Surrogate-model predictions

RuO2 (100)/In (101) interface by estimated r2SCAN+rVV10 (remark: this method has passed no lab check, and failed one on pairs that react) → separation work 1.64 J/m^2
ZrH2 (112) (I4/mmm)/VTc (110) (Pm-3m) stack by estimated r2SCAN+rVV10 → ideal work of separation (W_sep) 3.1 J/m^2
Fm-3m MgSe(100) on Fd-3m Co3O4(100) by estimated r2SCAN+rVV10 → ideal work of separation (W_sep) 1.89 J/m^2
La2SiO5 (100) (P21/c)/NaLuS2 (0001) (R-3m) stack by estimated r2SCAN+rVV10 → ideal work of separation (W_sep) 0.94 J/m^2
TaSe3 (001) (P21/m)/LaH2 (110) (Fm-3m) stack by estimated r2SCAN+rVV10 → ideal work of separation (W_sep) 1.69 J/m^2
B-ended W2B (001)/Ni (001) interface by estimated r2SCAN+rVV10 (remark: this method has passed no lab check, and failed one on pairs that react) → separation work 4.5 J/m^2
Si-ended Mo3Si (110)/Ni (001) interface by estimated r2SCAN+rVV10 (remark: this method has passed no lab check, and failed one on pairs that react) → separation work 4.26 J/m^2
Th (111) (Fm-3m)/SnTe (100) (Fm-3m) stack by estimated r2SCAN+rVV10 (remark: this method failed a lab check: work of separation) → ideal work of separation (W_sep) 2.09 J/m^2
Fm-3m Ir2P(111) on P312 SrGeTeO6(0001) by estimated r2SCAN+rVV10 (remark: this method failed a lab check: work of separation) → ideal work of separation (W_sep) 0.48 J/m^2
KTbS2 (10-14) (R-3m)/RbSmS2 (10-14) (R-3m) stack by estimated r2SCAN+rVV10 → ideal work of separation (W_sep) 0.96 J/m^2
LaMg3 (100) (Fm-3m)/Ca3Ti2O7 (100) (Cmc21) stack by estimated r2SCAN+rVV10 (remark: this method failed a lab check: work of separation) → ideal work of separation (W_sep) 1.53 J/m^2
TaC (001)/Ni (001) interface by estimated r2SCAN+rVV10 (remark: this method has passed no lab check, and failed one on pairs that react) → separation work 3.45 J/m^2
P4/mmm CoPt(001) on Fd-3m Ca2Ta2O7(100) by estimated r2SCAN+rVV10 (remark: this method failed a lab check: work of separation) → ideal work of separation (W_sep) 1.18 J/m^2
NbIr (101) (P4/mmm)/Pd (111) (Fm-3m) stack by estimated r2SCAN+rVV10 → ideal work of separation (W_sep) 4.97 J/m^2
LiGa (111) (Fd-3m)/CaO2H2 (0001) (P-3m1) stack by estimated r2SCAN+rVV10 (remark: this method failed a lab check: work of separation) → ideal work of separation (W_sep) 0.65 J/m^2
Lu2O3 (110) (Ia-3)/In2O3 (110) (Ia-3) stack by estimated r2SCAN+rVV10 → ideal work of separation (W_sep) 2.78 J/m^2
Nb (100) (Im-3m)/PbBrF (001) (P4/nmm) stack by estimated r2SCAN+rVV10 (remark: this method failed a lab check: work of separation) → ideal work of separation (W_sep) 1.23 J/m^2
Nb5B6 (010) (Cmmm)/CoB (001) (Pnma) stack by estimated r2SCAN+rVV10 → ideal work of separation (W_sep) 4.93 J/m^2
Pm-3m CsAu(110) on Pca21 HfO2(110) by estimated r2SCAN+rVV10 → ideal work of separation (W_sep) 0.85 J/m^2
Ru5Si3 (110) (Pbam)/Sc3InN (110) (Pm-3m) stack by estimated r2SCAN+rVV10 → ideal work of separation (W_sep) 3.42 J/m^2
P42/mnm TaO2(100) on P6422 TaSi2(0001) by estimated r2SCAN+rVV10 → ideal work of separation (W_sep) 2.06 J/m^2
Ac (111) (Fm-3m)/RuO2 (101) (P42/mnm) stack by estimated r2SCAN+rVV10 → ideal work of separation (W_sep) 4.09 J/m^2
ScB12 (111) (Fm-3m)/Ni3N (0001) (P6322) stack by estimated r2SCAN+rVV10 → ideal work of separation (W_sep) 5.57 J/m^2
Co2MnSn (111) (Fm-3m)/GaAs (111)B (F-43m) stack by estimated r2SCAN+rVV10 (remark: this method failed a lab check: work of separation) → ideal work of separation (W_sep) 2.97 J/m^2